Output of a DFT surrogate for real and hypothetical materials (not first-principles results):

MgSnP2 (Pbam), (111)-oriented surface | an ML model of the study of adsorption in HSE06 (starting from r2SCAN+rVV10's structures) | HSE06 adsorption energy of CO -0.53 eV
NaZn4AlS6 (C222), (110) surface | ML-RPBE | RPBE adsorption energy of H 1.49 eV
V4InC3 (P63/mmc), (0001) surface | an ML model of the study of adsorption in HSE06 (starting from r2SCAN's structures) | ΔE_N* (HSE06) -2.15 eV
ordered Zr0.5Ti0.5 (I4_1/a), (100)-oriented surface | ML-RPBE | energy of adsorption of OH (GGA-RPBE) -2.18 eV